crystal & symmetry & theory & Fermi-level density of states [per eV per atom] \\
\hline
Sc$_7$TaAl$_9$Si$_6$N & P2/m & ML-DFT (r2SCAN) & 0.323 \\
Y$_3$Ir$_2$Cu & P2$_1$/c & ML-DFT (r2SCAN) & 0.486 \\
Y$_2$NiP$_2$ & P6$_3$/mmc & ML-DFT (r2SCAN) & 0.282 \\
Ba$_{16}$V$_{32}$Ga$_{21}$Ag$_8$Sn$_3$ & I4mm & ML-r2SCAN+rVV10 & 0.496 \\
BaSr2Si4 & Immm & ML-DFT (r2SCAN) & 0.424 \\
GaAl5 & P4/mmm & ML-DFT (r2SCAN) & 0.372 \\
BaIr$_2$AlB & I4mm & ML-DFT (r2SCAN) & 0.160 \\
Ba$_6$Hf$_7$Ni$_3$NO$_{19}$ & Fm$\bar{3}$m & ML-DFT (r2SCAN) & 0.102 \\
SrPd$_5$Cu$_6$ & Immm & ML-DFT (r2SCAN) & 0.286 \\
SrGaFe$_5$CuPd$_2$ & R3m & ML-DFT (r2SCAN) & 0.611 \\
La$_3$AgZn$_3$ & C2/m & ML-DFT (r2SCAN) & 0.81 \\
Ba$_2$Pd$_4$AuSn$_3$ & P$\bar{4}$m2 & ML-DFT (r2SCAN) & 0.521 \\